Estimated by a model fitted to DFT

compound; functional; remark; work of separation [J/m2]
tetragonal RuO2(101)/cubic LaCd(100) interface; surrogate r2SCAN+rVV10; -; 4.94
Pnma PtSi(101) on R-3m RbTbSe2(0001); surrogate r2SCAN+rVV10; this method failed a lab check: work of separation; 0.49
orthorhombic RuB2(001)/orthorhombic YGe(001) interface; surrogate r2SCAN+rVV10; -; 2.87
cubic ThN(111)/hexagonal Mg(10-11) interface; surrogate r2SCAN+rVV10; -; 1.77
Cmmm BiTi8O7(010) on P63/mmc Ta2AlC(0001); surrogate r2SCAN+rVV10; -; 3.58
Cmcm YSi(111) on F-43m SiGe(110); surrogate r2SCAN+rVV10; this method failed a lab check: work of separation; 2.17
hexagonal Nb2AlC(0001)/orthorhombic YGe3(001) interface; surrogate r2SCAN+rVV10; -; 3.77
Ni(111) in contact with ruthenium diboride-structured RuB2(110); surrogate r2SCAN+rVV10; this method has passed no lab check, and failed one on pairs that react; 4.35